| Crystal | Theory | Interface dipole [eV] |
|---|---|---|
| trigonal magnesium chloride (0001)/monoclinic Ba₂ZnO₃(010) interface | ML-r2SCAN+rVV10 | 0.07 |
| titanium dioxide (112) (I4₁/amd)/wurtz-stannite Cu₂HgSiSe₄(010) interface | ML-r2SCAN+rVV10 | 0.37 |
| hexagonal terbium(10-10)/cubic strontium oxide (100) interface | ML-r2SCAN+rVV10 | 3.12 |
| rock-salt cadmium oxide (100)/cubic boron arsenide (110) interface | ML-r2SCAN+rVV10 | -1.22 |
| orthorhombic LaAsTe(100)/cubic lithium telluride (110) interface, fit 2 | ML-r2SCAN+rVV10 | -1.01 |
| trigonal discandium carbide (01-11)/orthorhombic rhodium(III) oxide (100) interface | ML-r2SCAN+rVV10 | -1.31 |
| antifluorite sodium telluride (111)/rhombohedral Ga₃PO₇(11-20) interface | ML-r2SCAN+rVV10 | -2.17 |
| orthorhombic nickel germanide (101)/cubic bismuth stannate (110) interface | ML-r2SCAN+rVV10 | 0.28 |
| rhombohedral boron subphosphide (01-12)/cubic zinc gallate (111) interface | ML-r2SCAN+rVV10 | 2.95 |
| hexagonal tantalum disilicide (0001)/silicon carbide (100) (F-43m) interface, fit 2 | ML-r2SCAN+rVV10 | -1.98 |
| P63/mmc WSe2(0001) on Cmc21 Si2N2O(010) | ML-r2SCAN+rVV10 | -0.54 |
| cubic MgRh₂O₄(111)/cubic beryllium selenide (111)A interface | ML-r2SCAN+rVV10 | -1.67 |
| B2 YAg(111)/orthorhombic AgCu₂PS₄(010) interface | ML-r2SCAN+rVV10 | -2.21 |
| antiperovskite Sr₃BiN(100)/cubic indium arsenide (110) interface, fit 2 | ML-r2SCAN+rVV10 | -2.21 |
| bcc tungsten(111)/rhombohedral Ba₂NF(10-14) interface | ML-r2SCAN+rVV10 | 3.03 |
| P4/nmm BaHBr(101) on P-4m2 InGaAs2(112) [zincblende (110)] | ML-r2SCAN+rVV10 | -0.75 |
| orthorhombic barium metasilicate (001)/cubic zinc selenide (110) interface | ML-r2SCAN+rVV10 | -1.99 |
| tetragonal pentatantalum trisilicide (101)/hexagonal aluminum nitride (0001)B interface, fit 2 | ML-r2SCAN+rVV10 | 0.36 |
| trigonal praseodymium(III) oxide (01-11)/cubic xenon(100) interface | ML-r2SCAN+rVV10 | 0.35 |
| hexagonal carbon(0001)/wurtz-stannite Cu₂CdSiSe₄(110) interface | ML-r2SCAN+rVV10 | -0.29 |
| hexagonal titanium(0001)/trigonal lanthanum oxyselenide (01-11) interface | ML-r2SCAN+rVV10 | 2.46 |
| cubic strontium titanate (100)/tetragonal scandium phosphate (100) interface | ML-r2SCAN+rVV10 | -1.00 |
| Fm-3m MgO(100) on I-4 Cu2ZnSnS4(100) | ML-r2SCAN+rVV10 | -0.10 |
| Fdd2 Au2O3(100) on Pnna BiNbO4(010) | ML-r2SCAN+rVV10 | 1.66 |
| cubic LaZn(111)/orthorhombic red lead (110) interface | ML-r2SCAN+rVV10 | -1.03 |
| cubic TmMg(100)/trigonal tin diselenide (0001) interface | ML-r2SCAN+rVV10 | -2.27 |
| Pm-3m HfRu(100) on P6322 CaTa4O11(10-12) | ML-r2SCAN+rVV10 | 0.07 |
| C2/c GdNbO4(110) on R3m GeTe(11-20) | ML-r2SCAN+rVV10 | -1.59 |
| tetragonal Hf₂Ge(101)/cubic magnesium sulfide (100) interface | ML-r2SCAN+rVV10 | 0.64 |
| monoclinic tantalum pentoxide (110)/rhombohedral aluminum fluoride (01-12) interface | ML-r2SCAN+rVV10 | -2.14 |
| P-3m1 AgScSe2(10-12) on I-4 BSbO4(100) | ML-r2SCAN+rVV10 | -0.77 |
| I4/mmm Bi2O2Te(103) on I4/mmm Ca4P2O(001) | ML-r2SCAN+rVV10 | 0.99 |